Machine-learning estimates for possibly hypothetical materials (not first-principles results):

When orthorhombic Ni13Gd4C4 (Cmmm) is calculated with ML-PBEsol, the cell volume per atom is 12.4 Å^3/atom.